Properties predicted by machine learning for materials that may not exist.

compound & method & remark & ρ [g/cm³] \\
\hline
a-Hf0.55La0.27Ti0.18O1.86 & ML-r2SCAN+rVV10 & a learned potential made the glass & 7.59 \\
a-Si0.62S0.3Ge0.08 & ML-r2SCAN+rVV10 & a learned potential made the glass & 2.73 \\
a-Te0.65In0.19Mg0.16 & ML-r2SCAN+rVV10 & a learned potential made the glass & 5.27 \\
a-Si0.48Ge0.19Sb0.17Ti0.16 & ML-r2SCAN+rVV10 & a learned potential made the glass & 4.58 \\
amorphous Sb51Se27Te22 & ML-r2SCAN+rVV10 & a learned potential made the glass & 5.69 \\
a-Zr0.61Al0.3Ge0.09O1.85 & ML-r2SCAN+rVV10 & a learned potential made the glass & 4.85 \\
a-Si0.64Mg0.22Y0.14O1.71 & ML-r2SCAN+rVV10 & a learned potential made the glass & 2.95 \\
amorphous Y81Nb19 oxide & ML-r2SCAN+rVV10 & a learned potential made the glass & 5.18 \\
amorphous B55La37Al8 oxide & ML-r2SCAN+rVV10 & a learned potential made the glass & 4.32 \\
amorphous In14Sn13Se73 & ML-r2SCAN+rVV10 & a learned potential made the glass & 5.06 \\
amorphous Al64Ti22Ge14 oxide & ML-r2SCAN+rVV10 & a learned potential made the glass & 3.59 \\
a-Hf0.66Ti0.2Ga0.14O1.93 & ML-r2SCAN+rVV10 & a learned potential made the glass & 7.96 \\